Estimated by a model fitted to DFT

compound; functional; remark; result
trigonal TiTe₂(0001)/cubic LaCd(110) interface; ML-estimated r2SCAN+rVV10; -; work per unit area to separate the interface into two free surfaces 1.49 J/m2
hexagonal Ti₂GaN(10-10)/hexagonal Co(0001) interface; ML-estimated r2SCAN+rVV10; -; work per unit area to separate the interface into two free surfaces 2.54 J/m2
hexagonal Tb(10-10)/TiO₂(101) [I4₁/amd] interface; ML-estimated r2SCAN+rVV10; this method failed a lab check: work of separation; work per unit area to separate the interface into two free surfaces 2.64 J/m2
cubic LaBi(100)/cubic Ge(111) interface; ML-estimated r2SCAN+rVV10; this method failed a lab check: work of separation; work per unit area to separate the interface into two free surfaces 1.34 J/m2
cubic Cu(111)/trigonal Ni₂In₃(10-10) interface; ML-estimated r2SCAN+rVV10; -; work per unit area to separate the interface into two free surfaces 2.7 J/m2
cubic BaMoO₃(111)/hexagonal TaS₂(0001) interface; ML-estimated r2SCAN+rVV10; -; work per unit area to separate the interface into two free surfaces 2.87 J/m2
tetragonal Mo₂B(001)/cubic AlAs(100) interface; ML-estimated r2SCAN+rVV10; this method failed a lab check: work of separation; work per unit area to separate the interface into two free surfaces 3.72 J/m2
P63/mmc Sr(10-10) on P63/mmc Hf3Al3C5(0001); ML-estimated r2SCAN+rVV10; -; work per unit area to separate the interface into two free surfaces 1.59 J/m2
orthorhombic V₃B₄(110)/cubic ZrRu(100) interface; ML-estimated r2SCAN+rVV10; -; work per unit area to separate the interface into two free surfaces 4.51 J/m2
tetragonal Cu₂HgSiTe₄(110)/cubic InAs(110) interface; ML-estimated r2SCAN+rVV10; -; work per unit area to separate the interface into two free surfaces 0.69 J/m2
R-3m B(10-11) on P41212 SiO2(101); ML-estimated r2SCAN+rVV10; -; work per unit area to separate the interface into two free surfaces 3.4 J/m2
P63/mmc WSe2(0001) on I41/a BaWO4(101); ML-estimated r2SCAN+rVV10; -; work per unit area to separate the interface into two free surfaces 0.28 J/m2
Cmcm ZrSi2(010) on R-3m HgIn(10-14); ML-estimated r2SCAN+rVV10; -; work per unit area to separate the interface into two free surfaces 2 J/m2
Ce(111) on ZrSi(111) (FeB structure); ML-estimated r2SCAN+rVV10; this method has passed no lab check, and failed one on pairs that react; reversible work per unit area to separate the interface into two free surfaces 2.61 J/m2
hexagonal AlTi₄N₃(0001)/hexagonal Re(10-10) interface; ML-estimated r2SCAN+rVV10; -; work per unit area to separate the interface into two free surfaces 5.37 J/m2
cubic CaF₂(110)/cubic Mg₂Sn(110) interface; ML-estimated r2SCAN+rVV10; -; work per unit area to separate the interface into two free surfaces 0.77 J/m2
orthorhombic Rb₂S₃(100)/orthorhombic Sc₂Se₃(001) interface; ML-estimated r2SCAN+rVV10; -; work per unit area to separate the interface into two free surfaces 0.77 J/m2
cubic Pt(111)/tetragonal BaHBr(001) interface; ML-estimated r2SCAN+rVV10; this method failed a lab check: work of separation; work per unit area to separate the interface into two free surfaces 0.78 J/m2
cubic LuS(100)/orthorhombic CaAg(001) interface; ML-estimated r2SCAN+rVV10; -; work per unit area to separate the interface into two free surfaces 1.11 J/m2
Fm-3m PbSe(111) on F-43m AlSb(111)B; ML-estimated r2SCAN+rVV10; -; work per unit area to separate the interface into two free surfaces 1.03 J/m2
cubic ScRh₃(100)/hexagonal WC(10-10) interface; ML-estimated r2SCAN+rVV10; -; work per unit area to separate the interface into two free surfaces 4.94 J/m2
rhombohedral KLaS₂(10-11)/rhombohedral Bi₄Te₃(10-14) interface; ML-estimated r2SCAN+rVV10; -; work per unit area to separate the interface into two free surfaces 0.48 J/m2
cubic Li(110)/cubic YH₂(111) interface; ML-estimated r2SCAN+rVV10; -; work per unit area to separate the interface into two free surfaces 0.9 J/m2
SiO₂(101) [I-42d]/tetragonal MgTa₂O₆(100) interface; ML-estimated r2SCAN+rVV10; -; work per unit area to separate the interface into two free surfaces 2.82 J/m2
orthorhombic Zr₂Se(010)/cubic Nb₃Pt(111) interface; ML-estimated r2SCAN+rVV10; -; work per unit area to separate the interface into two free surfaces 3.67 J/m2
cubic Co₂FeAl(111)/rhombohedral RbDyS₂(0001) interface; ML-estimated r2SCAN+rVV10; this method failed a lab check: work of separation; work per unit area to separate the interface into two free surfaces 0.37 J/m2
film of Ce(111) on LaScO₃(001); ML-estimated r2SCAN+rVV10; this method failed a lab check: a work of adhesion's change between two substrates; reversible work per unit area to separate the interface into two free surfaces 1.71 J/m2
rhombohedral RbTbSe₂(11-20)/rhombohedral Sb₂TeSe₂(0001) interface; ML-estimated r2SCAN+rVV10; -; work per unit area to separate the interface into two free surfaces 0.34 J/m2
R-3m KPrS2(0001) on P63mc CdSe(0001)A; ML-estimated r2SCAN+rVV10; -; work per unit area to separate the interface into two free surfaces 0.36 J/m2
cubic HfMo₂(111)/hexagonal ZrTe(10-11) interface; ML-estimated r2SCAN+rVV10; -; work per unit area to separate the interface into two free surfaces 3.4 J/m2
tetragonal CuGaS₂(103)/monoclinic ScNbO₄(110) interface; ML-estimated r2SCAN+rVV10; -; work per unit area to separate the interface into two free surfaces 0.61 J/m2
trigonal La₂O₂S(01-11)/rhombohedral RbTbS₂(10-11) interface; ML-estimated r2SCAN+rVV10; -; work per unit area to separate the interface into two free surfaces 0.76 J/m2